Surrogate-model predictions

Q: What does ML-r²SCAN+rVV10 give for a film of SiTe₂(0001) (P-3m1) on HfO₂(10-1) (P2₁/c) (remark: this method failed a lab check: work of separation)?
A: The work of separation (WoS) is 0.4 J m⁻².

Q: What does ML-r²SCAN+rVV10 give for a film of Cu(110) (Fm-3m) on Ca₂Si(001) (Pnma) (remark: this method failed a lab check: work of separation)?
A: The work of separation (WoS) is 1.9 J m⁻².

Q: What does ML-r²SCAN+rVV10 give for Fm-3m Pd(110) on P63/mmc Sr(10-11)?
A: The work of separation (WoS) is 3.2 J m⁻².

Task: estimate the ML-r²SCAN+rVV10 result for a film of Ti₃B₄(001) (Immm) on NiSi(011) (Pnma).
Answer: work of separation (WoS) 3.5 J m⁻²

Q: What does ML-r²SCAN+rVV10 give for a film of LaZn₅(0001) (P6/mmm) on TiIr₃(111) (Pm-3m)?
A: The work of separation (WoS) is 4.1 J m⁻².

Q: What does ML-r²SCAN+rVV10 give for a film of GeF₂(101) (P2₁2₁2₁) on K₂S(111) (Fm-3m)?
A: The work of separation (WoS) is 0.8 J m⁻².

Task: estimate the ML-r²SCAN+rVV10 result for P42/nmc HgI2(001) on P21/c As2S3(010).
Answer: work of separation (WoS) 0.2 J m⁻²

Task: estimate the ML-r²SCAN+rVV10 result for a film of KLaO₂(10-14) (R-3m) on ScPdSb(110) (F-43m).
Answer: work of separation (WoS) 1 J m⁻²

Task: estimate the ML-r²SCAN+rVV10 result for a film of ThN(100) (Fm-3m) on LaRu₂(100) (Fd-3m).
Answer: work of separation (WoS) 2.7 J m⁻²

Task: estimate the ML-r²SCAN+rVV10 result for a film of Ni₃S₂(01-12) (R32) on RbHoO₂(10-11) (R-3m) (remark: this method failed a lab check: work of separation).
Answer: work of separation (WoS) 1.2 J m⁻²

Task: estimate the ML-r²SCAN+rVV10 result for a film of Nb₂GaC(0001) (P6₃/mmc) on PrCd(111) (Pm-3m).
Answer: work of separation (WoS) 2.9 J m⁻²

Q: What does ML-r²SCAN+rVV10 give for Hf(0001) in contact with Ta₂O₅(110) (remark: this method failed a lab check: a work of adhesion's change between two substrates)?
A: The interfacial cleavage energy is 2.5 J m⁻².

Task: estimate the ML-r²SCAN+rVV10 result for Pnma PtSi(100) on P63/mmc Er(0001).
Answer: work of separation (WoS) 4 J m⁻²

Q: What does ML-r²SCAN+rVV10 give for a film of AgGaTe₂(110) (I-42d) on RbI(110) (Fm-3m)?
A: The work of separation (WoS) is 0.2 J m⁻².

Task: estimate the ML-r²SCAN+rVV10 result for a film of NbIr₃(110) (Pm-3m) on Al₂O₃(100) (C2/m) (remark: this method failed a lab check: work of separation).
Answer: work of separation (WoS) 1.4 J m⁻²

Q: What does ML-r²SCAN+rVV10 give for a film of TbZn(110) (Pm-3m) on ScF₃(110) (Pm-3m) (remark: this method failed a lab check: work of separation)?
A: The work of separation (WoS) is 0.9 J m⁻².

Task: estimate the ML-r²SCAN+rVV10 result for P63/mmc Co(0001) on R-3m Sb2Te2Se(0001) (remark: this method failed a lab check: work of separation).
Answer: work of separation (WoS) 1.1 J m⁻²

Task: estimate the ML-r²SCAN+rVV10 result for a film of MoGe₂(101) (Pnma) on Mo(110) (Im-3m).
Answer: work of separation (WoS) 4 J m⁻²

Q: What does ML-r²SCAN+rVV10 give for Rh(111) in contact with LaScO₃(100) (remark: this method failed a lab check: a work of adhesion's change between two substrates)?
A: The interfacial cleavage energy is 1.6 J m⁻².

Task: estimate the ML-r²SCAN+rVV10 result for Pm-3m Sr3SnO(100) on P63mc AlN(11-20) (remark: this method failed a lab check: work of separation).
Answer: work of separation (WoS) 2.2 J m⁻²

Q: What does ML-r²SCAN+rVV10 give for a film of Cr₃C₂(001) (Pnma) on RbLuO₂(0001) (R-3m) (remark: this method failed a lab check: work of separation)?
A: The work of separation (WoS) is 0.6 J m⁻².

Q: What does ML-r²SCAN+rVV10 give for a film of NbRh₃(110) (Pm-3m) on CuAlO₂(10-10) (P6₃/mmc) (remark: this method failed a lab check: work of separation)?
A: The work of separation (WoS) is 1.5 J m⁻².

Q: What does ML-r²SCAN+rVV10 give for a film of VNi₃(101) (I4/mmm) on WB(001) (I4₁/amd)?
A: The work of separation (WoS) is 5.3 J m⁻².

Q: What does ML-r²SCAN+rVV10 give for a film of ScGe(001) (Cmcm) on Ti₂O(0001) (P-3m1)?
A: The work of separation (WoS) is 3.2 J m⁻².